Estimates for ideal, clean interfaces

| Crystal | Functional | Remark | Ideal work of separation [J/m2] |
|---|---|---|---|
| Rh(001) on top of V-ended V₃Si(001) | estimated r2SCAN+rVV10 | this method has passed no lab check, and failed one on pairs that react | 5.82 |
| film of TmIn₃(110) (Pm-3m) on KZnF₃(110) (Pm-3m) | estimated r2SCAN+rVV10 | this method failed a lab check: work of separation | 1.31 |
| film of NdSe(100) (Fm-3m) on Y₂C(10-14) (R-3m) | estimated r2SCAN+rVV10 | - | 1.12 |
| Ni(111) on top of Ta₂O₅(111) | estimated r2SCAN+rVV10 | this method failed a lab check: a work of adhesion's change between two substrates | 1.22 |
| film of WSe₂(0001) (P6₃/mmc) on Pb₂ZrTiO₆(100) (I4mm) [perovskite (110)] | estimated r2SCAN+rVV10 | - | 0.35 |
| film of SrSn₂As₂(0001) (R-3m) on TiSi(001) (Pnma) | estimated r2SCAN+rVV10 | - | 1.09 |
| film of NiSb(0001) (P6₃/mmc) on MoC(10-10) (P-6m2) | estimated r2SCAN+rVV10 | - | 3.91 |
| film of Fe(110) (Im-3m) on Cr₂AlC(10-10) (P6₃/mmc) | estimated r2SCAN+rVV10 | - | 3.09 |
| film of Tc(10-10) (P6₃/mmc) on Fe(100) (Im-3m) | estimated r2SCAN+rVV10 | - | 4.77 |
| film of V(110) (Im-3m) on Ag₃Sn(001) (Pmmn) | estimated r2SCAN+rVV10 | - | 3.1 |
| film of LaPt₂(111) (Fd-3m) on FePt(101) (P4/mmm) | estimated r2SCAN+rVV10 | - | 3.14 |
| Pm-3m TiIr3(100) on P21/c NdS2(010) | estimated r2SCAN+rVV10 | this method failed a lab check: work of separation | 2.48 |